Approximate values from a learned model for materials that may not exist (not simulated directly):

ML-r²SCAN+D3 gives glassy Ge–Si–Se (29 at.% Ge, 6 at.% Si and 65 at.% Se) (remark: a learned potential made the glass) a formation energy per atom of -0.22 eV/atom.
ML-r²SCAN+D3 gives glassy As–Te–Se (23 at.% As, 13 at.% Te and 64 at.% Se) (remark: a learned potential made the glass) a formation energy per atom of 0.03 eV/atom.
ML-DFT-r2SCAN gives amorphous Sb60Sc26La14 oxide (remark: a learned potential made the glass) a formation energy per atom of -2.45 eV/atom.
ML-DFT-r2SCAN gives amorphous Si82Y14Sc4 oxynitride with 38% N (remark: a learned potential made the glass) a formation energy per atom of -2.27 eV/atom.
ML-DFT-r2SCAN predicts that glassy SiYLaOx (Si:Y:La = 63:33:4) (remark: a learned potential made the glass) has a formation energy per atom of -3.24 eV/atom.
ML-r²SCAN+D3 predicts that glassy Ge–As–Sb–S (30 at.% Ge, 8 at.% As, 12 at.% Sb and 50 at.% S) (remark: a learned potential made the glass) has a formation energy per atom of -0.15 eV/atom.
ML-DFT-r2SCAN predicts that amorphous Si67Mg22Sc11 oxynitride with 14% N (remark: a learned potential made the glass) has a formation energy per atom of -2.70 eV/atom.
ML-DFT-r2SCAN predicts that glassy AlScSiOx (Al:Sc:Si = 65:20:15) (remark: a learned potential made the glass) has a formation energy per atom of -3.21 eV/atom.
ML-r²SCAN+D3 predicts that glassy Ge–As–Te–Se–S (18 at.% Ge, 29 at.% As, 17 at.% Te, 7 at.% Se and 29 at.% S) (remark: a learned potential made the glass) has a formation energy per atom of -0.05 eV/atom.
ML-DFT-r2SCAN predicts that glassy TiLaAlSiOx (Ti:La:Al:Si = 42:26:23:9) (remark: a learned potential made the glass) has a formation energy per atom of -3.25 eV/atom.
ML-r²SCAN+D3 gives glassy As–Sb–Te (24 at.% As, 24 at.% Sb and 52 at.% Te) (remark: a learned potential made the glass) a formation energy per atom of 0.06 eV/atom.
ML-DFT-r2SCAN predicts that glassy Si-Ti-O-N (cation ratio Si:Ti = 52:48, N/(N+O) = 0.4) (remark: a learned potential made the glass) has a formation energy per atom of -2.13 eV/atom.
ML-DFT-r2SCAN gives amorphous Mg43Si29Sr28 oxynitride with 26% N (remark: a learned potential made the glass) a formation energy per atom of -2.47 eV/atom.
ML-DFT-r2SCAN predicts that glassy La-Si-O-N (cation ratio La:Si = 80:20, N/(N+O) = 0.13) (remark: a learned potential made the glass) has a formation energy per atom of -3.15 eV/atom.
ML-DFT-r2SCAN gives glassy AlSiMgOx (Al:Si:Mg = 37:36:27) (remark: a learned potential made the glass) a formation energy per atom of -2.99 eV/atom.
ML-DFT-r2SCAN predicts that amorphous Sc40Si32La28 oxynitride with 33% N (remark: a learned potential made the glass) has a formation energy per atom of -2.77 eV/atom.
ML-DFT-r2SCAN predicts that amorphous Y56Si28Al16 oxide (remark: a learned potential made the glass) has a formation energy per atom of -3.46 eV/atom.
ML-r²SCAN+D3 gives glassy Ga–Ge–Si–Te–Se (4 at.% Ga, 50 at.% Ge, 13 at.% Si, 8 at.% Te and 25 at.% Se) (remark: a learned potential made the glass) a formation energy per atom of -0.06 eV/atom.
ML-r²SCAN+D3 predicts that glassy Sb–Te–S (7 at.% Sb, 67 at.% Te and 26 at.% S) (remark: a learned potential made the glass) has a formation energy per atom of 0.07 eV/atom.
ML-DFT-r2SCAN gives amorphous Si52Sc34Sr14 oxynitride with 30% N (remark: a learned potential made the glass) a formation energy per atom of -2.65 eV/atom.
ML-r²SCAN+D3 gives glassy Ga–Sb–Te (13 at.% Ga, 16 at.% Sb and 71 at.% Te) (remark: a learned potential made the glass) a formation energy per atom of -0.06 eV/atom.
ML-DFT-r2SCAN gives glassy TaSiYOx (Ta:Si:Y = 56:29:15) (remark: a learned potential made the glass) a formation energy per atom of -3.05 eV/atom.
ML-r²SCAN+D3 gives amorphous Sb29Ge7Si10Se54 (remark: a learned potential made the glass) a formation energy per atom of -0.20 eV/atom.
ML-r²SCAN+D3 predicts that glassy Ge–Si–S (10 at.% Ge, 5 at.% Si and 85 at.% S) (remark: a learned potential made the glass) has a formation energy per atom of -0.13 eV/atom.